Values estimated by a neural network for real and hypothetical materials.

Compound & Space group & Functional & Rms Fermi velocity [×10⁵ m/s] \\
\hline
VRh$_{8}$Re$_{2}$ & C2/m, no. 12 & ML-r2SCAN & 3.20 \\
Zr6RuIr & I4/mmm & ML-r2SCAN & 3.67 \\
Y$_{3}$Pt$_{4}$In$_{2}$ & F$\bar{4}$3m, no. 216 & ML-r2SCAN & 3.77 \\
Sc$_{3}$In$_{11}$ & Immm, no. 71 & ML-r2SCAN & 5.88 \\
TiSn & Pnma, no. 62 & ML-r2SCAN & 2.75 \\
Zn$_{2}$Rh$_{3}$Ge & R$\bar{3}$m, no. 166 & ML-r2SCAN & 5.95 \\
Ac$_{3}$Pr$_{2}$Al$_{10}$ & C2/m, no. 12 & ML-r2SCAN & 3.53 \\
Zr$_{2}$Zn$_{5}$Al & Cmcm, no. 63 & ML-r2SCAN & 3.90 \\
Sr$_{2}$Ti$_{4}$AlGe$_{3}$ & P$\bar{4}$m2, no. 115 & ML-r2SCAN & 2.75 \\
TaPSe5 & P21/m & ML-r²SCAN+rVV10 & 3.49 \\
Nb$_{2}$Ta$_{4}$W$_{3}$ & P$\bar{3}$m1, no. 164 & ML-r2SCAN & 5.77 \\
Sc$_{18}$ZnCu$_{2}$Si$_{15}$ & Cm, no. 8 & ML-r2SCAN & 2.11 \\
Ag$_{5}$PoH$_{4}$ & C2/m, no. 12 & ML-r2SCAN & 7.9 \\
LaMg$_{2}$P & Cmcm, no. 63 & ML-r2SCAN & 4.25 \\
Na$_{2}$SnAl$_{4}$Ge$_{3}$ & P$\bar{4}$m2, no. 115 & ML-r2SCAN & 9.6 \\
Ta$_{4}$Ag$_{3}$Al$_{4}$C$_{2}$ & R3m, no. 160 & ML-r2SCAN & 4.82 \\
Ta$_{5}$AuC$_{4}$ & R$\bar{3}$m, no. 166 & ML-r2SCAN & 4.88 \\
Tb2Rh5BeP2 & P4/mbm & ML-r2SCAN & 4.79 \\
BaCu$_{2}$InMn & P4/nmm, no. 129 & ML-r2SCAN & 4.60 \\
β-MoNi$_{4}$ & - & ML-r2SCAN & 2.16 \\
Mg$_{7}$Cd$_{3}$Hg$_{4}$Pd$_{3}$ & P$\bar{3}$, no. 147 & ML-r2SCAN & 9.1 \\
CoPt$_{4}$Cu$_{5}$ & P$\bar{1}$, no. 2 & ML-r2SCAN & 4.90 \\
MgRuO4 & P21/c & ML-r2SCAN & 1.27 \\
SrCoSi2 & Pmmn & ML-r2SCAN & 4.92 \\